CaSe2 [C2/m] | ML-rev-vdW-DF2 | estimated band gap E<sub>g</sub>: 0.35 eV
B<sub>2</sub>O<sub>7</sub>Sn<sub>2</sub> [C2/m] | ML-r2SCAN | conduction-band effective mass: 0.40 m0
Mn<sub>2</sub>N<sub>2</sub>V [P6<sub>3</sub>/mmc] | ML-PBEsol | ΔE<sub>f</sub>: -0.68 eV per atom
C13H9NO5 [P1] | ML-r2SCAN, quasi-harmonic to first order | r²SCAN orientation-averaged coefficient of linear thermal expansion at 300 K: 20.0 ×10⁻⁶ K⁻¹
tetragonal Ba<sub>4</sub>As<sub>2</sub>O(001)/cubic Si(100) heterojunction, lattice match 2 | ML-r2SCAN+rVV10 with HSE06 band edges | VBM of Ba<sub>4</sub>As<sub>2</sub>O relative to Si: -0.22 eV
Ca<sub>4</sub>P<sub>13</sub>Si<sub>4</sub> [R-3], substitutional lithium impurity at the calcium site | ML-r2SCAN with HSE06 band edges (remark: further charges may be stable) | E(-/0) - E<sub>VBM</sub>: 0.23 eV
NNbSe [P2<sub>1</sub>/c] | ML-r2SCAN+rVV10 | valence-band hole effective mass: 0.72 m0
O<sub>3</sub>Sc<sub>2</sub> (10-11) surface [P3<sub>1</sub>21] | ML-r2SCAN | valence band maximum below the vacuum level: 6.46 eV